Surrogate-model predictions

According to ML-predicted HSE06 hybrid DFT, a complex of a lanthanum substitutional on aluminum and a strontium substitutional on aluminum in α-aluminum(III) oxide (R-3c) has a binding energy of the complex for neutral defects (> 0 is attractive) of 0.63 eV. According to ML-estimated HSE06 hybrid DFT, a complex of a manganese substitutional on zirconium and a tungsten substitutional on zirconium in monoclinic zirconium(IV) oxide (P21/c) has a binding energy of the complex for (Mn_Zr-W_Zr)²⁺ formed from Mn_Zr⁰ + W_Zr²⁺ (> 0 is attractive) of 0.18 eV. At the ML-predicted HSE06 hybrid DFT level, a complex of a beryllium substitutional on boron and a fluorine substitutional on nitrogen in c-boron nitride shows a binding energy of the complex for EF at the CBM (> 0 is attractive) of 0.58 eV. According to surrogate HSE06 hybrid DFT, Cl on O's site next to Mo on In's site in bixbyite In2O3 (Ia-3) has a binding energy of the complex for (Cl_O-Mo_In)²⁺ formed from Cl_O⁺ + Mo_In⁺ (> 0 is attractive) of -0.46 eV. At the ML-HSE06 hybrid DFT level, a complex of an aluminum substitutional on hafnium and sodium at an interstitial site in monoclinic hafnium(IV) oxide shows a binding energy of the complex for (Al_Hf-Na_i)⁺ formed from Al_Hf⁰ + Na_i⁺ (> 0 is attractive) of 0.84 eV. At the ML-predicted HSE06 hybrid DFT level, a complex of a hafnium substitutional on gallium and a phosphorus substitutional on nitrogen in wurtzite gallium mononitride (P63mc) shows a binding energy of the complex for EF at the CBM (> 0 is attractive) of -0.22 eV. According to ML-predicted HSE06 hybrid DFT, a complex of the gallium self-interstitial and nitrogen at an interstitial site in β-gallium sesquioxide (C2/m) has a binding energy of the complex for (Ga_i-N_i)²⁺ formed from Ga_i³⁺ + N_i⁻ (> 0 is attractive) of 2.5 eV. At the ML-predicted HSE06 hybrid DFT level, a complex of a boron substitutional on indium and a nitrogen substitutional on phosphorus in zincblende indium monophosphide shows a binding energy of the complex for neutral defects (> 0 is attractive) of -0.3 eV.